B2SO6 (C2); ML-r2SCAN; isotopically pure average lattice thermal conductivity at room temperature (r2SCAN, BTE) 13.4 W m⁻¹ K⁻¹
Ca4Sb2Te (I-42d); ML-r2SCAN+rVV10; modulus of rigidity (G) 26.6 GPa
tetragonal AlGaAs2(001) [zincblende (100)] on triclinic Ca2V2O7(101); ML-r2SCAN+rVV10 with HSE06 band edges; hole barrier from AlGaAs2 into Ca2V2O7 3.65 eV
tetragonal KInTe2(211)/hexagonal WB2(0001), coincidence cell 2; ML-r2SCAN+rVV10 (remark: this method failed a lab check); separation work 2.10 J/m2
CaRhRuO6 (P312); ML-r2SCAN; formation energy per atom -1.46 eV atom⁻¹
a-Te50Sb22Se21Si7; ML-r2SCAN+D3 (remark: a learned potential made the glass); predicted electronic band gap ignoring tail states 1.11 eV
CdFeAg4Se2S2 (R-3m); ML-HSE06; predicted bandgap energy 0.77 eV
Mg3Ti4Pt5N5 (P3m1); ML-r2SCAN; predicted bandgap energy 0.00 eV
tetragonal MoO2(101)/hexagonal Ru(10-11); ML-r2SCAN+rVV10 (remark: this method failed a lab check); separation work 3.61 J/m2
monolayer MoS2 on Pd(111); ML-r2SCAN+rVV10 with HSE06 band edges (remark: this method failed a lab check); n-type Schottky barrier 0.93 eV
a-Si0.38Y0.36Al0.26O0.85N0.56; ML-r2SCAN (remark: a learned potential made the glass); ΔE_f -2.51 eV atom⁻¹
YCaPd17 (Cmmm); ML-r2SCAN; formation energy per atom -0.29 eV atom⁻¹
α-Zr2N2S; ML-r2SCAN; average electron effective mass 0.44 m_0
LaRhSn (P-62m); ML-HSE06; predicted bandgap energy 0.00 eV
Mg8In3Sn3 (P-1); ML-r2SCAN; plasma frequency 5.39 eV
Mg3Zr2Fe2 (C2/m); ML-r2SCAN; bulk elastic modulus 64 GPa